{"formula": "MnS3O7", "sg": "P21/c", "xc": "ML-r²SCAN, without spin-orbit coupling, over all directions", "electron effective mass m* [m_0]": 9.8}
{"formula": "GdSn22TaO48", "sg": "Cmm2", "xc": "ML-DFT (r2SCAN)", "electron effective mass m* [m_0]": 0.275}
{"formula": "Sc3TiO6", "sg": "Ia-3", "xc": "ML-r²SCAN+U", "electron effective mass m* [m_0]": 2.24}
{"formula": "Ca2ZnSO6", "sg": "P21/c", "xc": "ML-DFT (r2SCAN)", "electron effective mass m* [m_0]": 0.53}
{"formula": "C14H32I4P2S2", "sg": "P-1", "xc": "ML-r²SCAN+rVV10", "electron effective mass m* [m_0]": 3.0}
{"formula": "NaCu(SeO4)F", "sg": "C2/c", "xc": "ML-DFT (r2SCAN)", "electron effective mass m* [m_0]": 15.2}
{"formula": "CaAl3SiCON3", "sg": "R3m", "xc": "ML-DFT (r2SCAN)", "electron effective mass m* [m_0]": 0.49}
{"formula": "SrAuGaSe3", "sg": "C2/m", "xc": "ML-DFT (r2SCAN)", "electron effective mass m* [m_0]": 0.33}
{"formula": "Cs3TeF8", "sg": "I-4m2", "xc": "ML-DFT (r2SCAN)", "electron effective mass m* [m_0]": 9.2}
{"formula": "Cs2Nb2TeSO12", "sg": "P-1", "xc": "ML-r²SCAN, without spin-orbit coupling, over all directions", "electron effective mass m* [m_0]": 2.48}
{"formula": "CaNi3SiN4", "sg": "I41/a", "xc": "ML-DFT (r2SCAN)", "electron effective mass m* [m_0]": 1.99}
{"formula": "Ge11H8ClN5O7", "sg": "P-1", "xc": "ML-r²SCAN+rVV10", "electron effective mass m* [m_0]": 1.98}